Throughout this document, values are a machine-learned model's estimates of what the named functional would produce, not calculations or measurements. Some random noise has been added.

Entry for a single Mg atom replacing Si where CaGe (CrB type) meets Si(001) (remark: an idealized interface): ML-r2SCAN interfacial segregation energy = about -1.9 eV.
Density functional theory with ML-r2SCAN puts the bulk-to-interface segregation energy for the Nb interstitial where VIr3 meets Si(111) (remark: an idealized interface) at -2.26 eV.
Result for the Pd_i defect and a single Ba atom replacing Si side by side in SiGe, ML-HSE06 level, binding energy (separated minus paired, all defects neutral): 2.1 eV.
Question: For the Al interstitial sitting between the amorphous HfO2 film and the Si3Ge(001) surface (remark: an idealized interface; a learned potential made the glass), what is the interfacial segregation energy in ML-r2SCAN? Answer: -3.9 eV.
The ML-r2SCAN result for the relaxed separation work of zircon-type HfSiO4(100) covered first with 1.3e15 B atoms per square centimetre and then with Cu(111) (remark: not checked against measurements) is 0.9 J/m2.
Here the association energy (energy released on pairing, with all species neutral) for interstitial C adjacent to an interstitial Ru atom in germanium is given by ML-HSE06 as 1.8 eV.
ML-r2SCAN puts the dopant segregation energy (best interface site relative to the semiconductor interior, negative if the interface is preferred) for the C interstitial located at the Ge(110)/RhSi (FeSi type) boundary (remark: an idealized interface) at -1.78 eV.
Note that the ML-r2SCAN segregation energy (negative when the best interface site is more stable than a site inside the semiconductor) for N at a site normally held by Si at the interface of Si(110) with an overlayer of Zn (remark: an idealized interface) is -1.9 eV.
[ML-HSE06] The defect-defect binding energy for Ga at a site normally held by N in the first coordination shell of the Mn-on-Si substitution in Si2N2O (Cmc21) (remark: all defects neutral) is 2.25 eV.
This section concerns TiSi2(111) (C54 structure) covered first with 3.0 atoms of Cr per square nanometre and then with Al3Sc(111) (remark: not checked against measurements), whose relaxed separation energy per unit area in ML-r2SCAN is 2.3 J/m2.
Turning to CuZn(110)/Sr2TiO4(001) (K2NiF4 structure) with a sheet density of 4.4e14 H atoms per cm² between film and substrate (remark: not checked against measurements), the ML-r2SCAN work of adhesion (energy per area to part the interface into relaxed surfaces, leaving the impurity where the energy is lower) amounts to about 0.7 J/m2.
